Estimates, from a fitted model

# ML-estimated elastic constant C11 [GPa]; ML-estimated bulk modulus [GPa]; ML-estimated coefficient of linear thermal expansion [10⁻⁶/K]
Fe0.2Ge0.8: 189 107 16.1
Bi2AlF9: 99 47.6 16.3
Ba0.9Ca0.1Mn2As2: 103 45.6 16.4
MoCo3In24Y6: 121 72 16.5
BaRbF3: 71 38.0 22.9
Sr(HO)2: 87 31.8 14.1
LiBrO3 (#173): 68 30.2 41.5
Y4Sn3: 129 63 12.5
Cu0.97Au0.03: 173 143 16.2
Ca3MoO6: 201 123 12.2
GdFe0.9Ga0.1O3: 287 187 9.6
EuLiF4: 116 73 14.9
PbCo0.24Nb0.76O3: 162 110 9.5
Ga0.15Cu0.85: 173 132 16.5
Tl0.05Rb0.95Br: 31.3 13.7 39.0
PrMoP: 203 112 9.0
SrBa3I4F4: 60 35.2 26.8
Ca2F6Mg: 139 81 14.6
Zn23Mn23Fe54: 150 120 14.8
YbGaAs4O13: 129 67 6.9
EuN2O6 (#205): 50.0 37.3 21.8
Cr2NaCs3O8 (#164): 53 28.2 29.7
Nd2Ge2O7: 207 133 8.2
GaNi4Zr: 248 181 11.6
SmFe10.6Mo1.4: 196 138 10.2
Fe0.41Pd0.59: 242 179 13.3
Mo3Sb3.22Te3.78: 150 78 10.2
Ti0.96Cr1.92Mo0.1188W0.0012: 296 187 7.1
Mn8La21Te7C12: 95 61 10.1
IrC (Fm-3m): 605 325 6.1
GaTlS2O8: 78 35.7 16.8
Ga0.9Sb6.1Mo3: 185 108 10.7